# A fitted model's guesses for possibly hypothetical materials (not first-principles results)

Cu2CdSnS4 (Pmn21), (210) surface by ML-r²SCAN -> ionisation energy 5.22 eV
(100)-oriented C13H14N2O surface (P-1, no. 2) by ML-r²SCAN -> ionisation energy 5.16 eV
LiGaTi2N4 (Pmn21), (010) surface by ML-r²SCAN -> ionisation energy 5.26 eV
(01-1)-oriented AlLi7O10Ta2 surface (P-1, no. 2) by ML-r²SCAN -> ionisation energy 5.81 eV
(100)-oriented S2Si surface (I212121, no. 24) by ML-r²SCAN+rVV10 -> ionisation energy 6.45 eV
CaAl2Te4 (P4/nbm), (100) surface by ML-r²SCAN+rVV10 -> ionisation energy 5.97 eV
CsKPuF6 (P-31c), (10-12) surface by ML-r²SCAN+U -> ionisation energy 6.01 eV
(0001)-oriented CsNdO2 surface (P63/mmc, no. 194) by ML-r²SCAN (remark: 4f levels left out) -> ionisation energy 1.86 eV
(001)-oriented AlKS2 surface (P-4m2, no. 115) by ML-r²SCAN+rVV10 -> ionisation energy 2.56 eV
(001)-oriented K2NiRh2Se6 surface (C2/m, no. 12) by ML-r²SCAN -> ionisation energy 2.16 eV
(111)-oriented FIRb2 surface (Fm-3m, no. 225) by ML-r²SCAN -> ionisation energy 5.17 eV
(001)-oriented K2Mo2O8Zn surface (P-4, no. 81) by ML-r²SCAN+rVV10 -> ionisation energy 6.86 eV
Zn2H2O (Ibam), (001) surface by ML-r²SCAN -> ionisation energy 5.85 eV
(112)-oriented O8Sr2V3 surface (P-1, no. 2) by ML-r²SCAN -> ionisation energy 4.13 eV
(010)-oriented InO48Sb31 surface (P1, no. 1) by ML-r²SCAN -> ionisation energy 5.47 eV
(11-20)-oriented CeSSe surface (R3m, no. 160) by ML-r²SCAN+rVV10 -> ionisation energy 5.37 eV